Machine-learning estimates, not calculations

| Crystal | Symmetry | Case | Method | Remark | Result |
|---|---|---|---|---|---|
| molybdenite (molybdenum(IV) sulfide) | No. 194 | W–Hf complex (WMo–HfMo) | surrogate HSE06 | - | pair binding energy (positive means attraction) for Hf_Mo⁰ + W_Mo⁰ -> (Hf_Mo–W_Mo)⁰ -0.07 eV |
| zincblende silicon carbide | - | Cu–Y complex (Cu_i–Y_Si) | estimated HSE06 | - | pair binding energy (positive means attraction) for neutral pair from neutral constituents 2.67 eV |
| cubic Y2O3 | Ia-3 | N on O's site next to interstitial Fe | estimated HSE06 | - | pair binding energy (positive means attraction) for n-type limit, E_F = E_c 0.19 eV |
| sapphire (aluminium oxide) | - | S–Ca complex (SO–CaAl) | ML-HSE06 | shallow levels aren't counted | (4+/3+) CTL above the VBM 0.47 eV |
| HfO2 | Pca21 | La on Hf's site next to Na on Hf's site | surrogate HSE06 | - | pair binding energy (positive means attraction) for La_Hf⁰ + Na_Hf⁺ -> (La_Hf–Na_Hf)⁺ 0.77 eV |
| β-Ga2O3 | C2/m | Mo on Ga's site next to Se on O's site | estimated HSE06 | - | pair binding energy (positive means attraction) for neutral pair from neutral constituents 0.16 eV |
| monoclinic zirconium oxide | - | Si–Cd complex (SiZr–CdZr) | estimated HSE06 | - | pair binding energy (positive means attraction) for Cd_Zr⁰ + Si_Zr⁰ -> (Cd_Zr–Si_Zr)⁰ 0.96 eV |
| bulk 2H-tungsten diselenide | No. 194 | Ge_i diffusion, q=+2 | surrogate HSE06 | - | migration barrier 1.23 eV |
| alpha-quartz silicon dioxide | No. 154 | Y–Al complex (YSi–AlSi) | ML-estimated HSE06 | shallow levels aren't counted | (+/0) CTL above the VBM 1.07 eV |
| HZO (HfZrO4) | No. 7 | Na–Be complex (NaZr–BeHf), atomically ordered alloy | ML-HSE06 | - | pair binding energy (positive means attraction) for Be_Hf²⁻ + Na_Zr³⁻ -> (Be_Hf–Na_Zr)⁵⁻ -0.48 eV |
| wurtzite zinc(II) oxide | No. 186 | Li–Nb complex (Li_i–Nb_Zn) | ML-estimated HSE06 | - | pair binding energy (positive means attraction) for p-type limit, E_F = E_v -1.32 eV |
| bixbyite In2O3 | Ia-3 | F on O's site next to Si on O's site | ML-HSE06 | shallow levels aren't counted | (+/0) CTL above the VBM 2.09 eV |